Formula & Space group & Case & Theory & Remark & Result \\
\hline
Sb$_{2}$S$_{3}$ (100) (Pnma)/RuSb$_{2}$ (010) (Pnnm) interface, lattice match 2 & - & - & ML-r2SCAN+rVV10 with HSE06 band edges & - & valence band discontinuity ΔE$_{v}$ (positive if higher in the film) -0.6 eV \\
CsSb(PO4)2 & P-3 & N on O's site & ML-r2SCAN with HSE06 band edges & further charges may be stable & (1−/0) defect level above the top of the valence band 2.7 eV \\
amorphous Al$_{22.6}$Si$_{11.7}$Sc$_{3.4}$O$_{62.3}$ & - & - & ML-HSE06 hybrid DFT & a learned potential made the glass & predicted energy gap including band tails 5.6 eV \\
Al$_{4}$GeC$_{4}$ & Pnnm, orthorhombic & V$_\text{Ge}$ migration, ion charge: 3, path: the easiest & ML-r2SCAN on a learned potential's paths & - & E$_{m}$ 1.9 eV \\
SrHfO$_{3}$/BaSn$_{x}$Ge$_{1-x}$O$_{3}$ (x = 0.75), pseudomorphic on BaHf$_{0.75}$Sn$_{0.25}$O$_{3}$(001) & - & - & an ML model of a dielectric-dependent hybrid + spin-orbit coupling & this method failed a lab check & conduction band discontinuity ΔE$_{c}$ (positive if higher in the second layer) -3.9 eV \\
CuAg$_{8}$Pd$_{4}$RuPt$_{4}$ & Cmm2, orthorhombic & - & ML-r2SCAN meta-GGA & - & shear elastic modulus 49 GPa \\
Sb(0001) on Bi2O3(010) (bismite structure) & - & - & ML-r2SCAN+rVV10 & this method failed a lab check & ideal work of separation 0.3 J m⁻² \\
Pnma NdGaO3(001) on I-42d CuGaS2(110) & - & - & ML-r2SCAN+rVV10 with HSE06 band edges & 4f levels left out & valence band discontinuity ΔE$_{v}$ (positive if higher in the film) -2.6 eV \\
bilayer of LaSe$_{3}$ & - & - & ML-r2SCAN+rVV10 & this method failed a lab check & W$_{sep}$ 0.34 J m⁻² \\
Hf3Cr3Bi3Sb & R3c & - & ML-r2SCAN+rVV10 & - & shear elastic modulus 46 GPa \\
ScAlSiTe & P-3m1, trigonal & - & ML-r2SCAN meta-GGA & - & intraband plasma energy at the r2SCAN level 1.6 eV \\
SrAgScTe$_{3}$ & Pnma, orthorhombic & strontium self-interstitial & ML-HSE06 hybrid DFT & further charges may be stable & (0/1+) defect level above the top of the valence band 1.1 eV \\
(20-1) K$_{2}$PaF$_{7}$ surface & C2/c, monoclinic & from the bulk band edges & ML-HSE06 hybrid DFT & - & VBM depth below vacuum 10.1 eV \\
(130) NiSi$_{2}$N$_{3}$ surface & Cmc2$_{1}$, orthorhombic & - & ML-r2SCAN meta-GGA & - & VBM depth below vacuum 4.9 eV \\
NaCoSe$_{2}$ & P-3m1, trigonal & - & ML-HSE06 hybrid DFT & - & predicted energy gap 1.5 eV \\
Ce$_{21}$V$_{2}$S$_{14}$O$_{22}$ & Pnma, orthorhombic & - & ML-r2SCAN meta-GGA & - & orientation-averaged linear expansion coefficient α(300 K) 11 ppm/°C \\
C$_{13}$H$_{12}$O$_{2}$S$_{2}$ & P-1, triclinic & - & ML-r2SCAN+rVV10 & - & conduction-band effective mass 5 m_0 \\
PbB$_{2}$Se$_{4}$ & P2$_{1}$/c, monoclinic & - & ML-r2SCAN meta-GGA & - & ΔE$_{f}$ -0.3 eV/atom \\
(010) NaBaGaS$_{3}$ surface & Pnma, orthorhombic & from the bulk band edges & ML-r2SCAN+rVV10 & - & VBM depth below vacuum 4.7 eV \\
ZrTaMoC2 & R3 & - & ML-r2SCAN meta-GGA & - & ΔE$_{f}$ -0.6 eV/atom \\
a-SiO$_{2}$/(Th,Zr)O$_{x}$/a-HfO$_{2}$ (Th:Zr = 50:50 in the interlayer) & - & - & ML-r2SCAN meta-GGA & a learned potential made the glass; this method failed a lab check; the HfO2 is largely crystalline & V$_{th}$ shift -0.26 V \\
(0001) MnMoN$_{2}$ surface & P6$_{3}$/mmc, hexagonal & - & ML-DFT (PBEsol) & - & VBM depth below vacuum 3.5 eV \\
largely disordered LaAu/a-Al$_{2}$O$_{3}$ stack & - & - & ML-r2SCAN meta-GGA & a learned potential made the glass & unrelaxed work of separation 3.2 J m⁻² \\
TaIr deposited on ZnSe (110) & - & - & ML-r2SCAN with HSE06 band edges & this method failed a lab check & Φ$_{Bn}$ 0.7 eV \\